Sb23OsPt8 [Amm2], (010) facet by ML-r²SCAN => workfunction 4.71 eV
Ba3Pd4 [R-3], (14-50) facet by ML-r²SCAN+rVV10 => workfunction 2.47 eV
Co [Fm-3m], (311) surface by ML-r²SCAN => workfunction 4.52 eV
CrBaN2 [I41/amd], (100) surface by ML-r²SCAN => workfunction 2.23 eV
Eu2CuH6 [Fm-3m], (331) facet by ML-r²SCAN => workfunction 2.25 eV
YPd2Sn [P63/mmc], (10-13) facet by ML-r²SCAN => workfunction 3.68 eV
GaBiTe [P4/nmm], (001) facet by ML-r²SCAN+rVV10 => workfunction 4.58 eV
TaNiSi [Pnma], (101) facet by ML-r²SCAN => workfunction 4.49 eV